Neural-network predictions for possibly hypothetical materials (not simulated directly)

ML-HSE06+SOC run on GaAsP (P fraction 0.6875)/ZnSTe (Te fraction 0.5) grown on GaP(001) finished: estimated band gap of ZnS0.5Te0.5 = 1.8 eV
ML-r²SCAN run on Cr3IrB3 in P4/mmm finished: rms electron group velocity at EF = 2.0 ×10⁵ m/s
ML-r2SCAN+rVV10 run on FrK2H3 in P-3m1 finished: electron effective mass in the ab plane = 0.5 m0
ML-r²SCAN run on TlZrSnF7 in Pmna finished: conduction-band density-of-states effective mass = 4 m0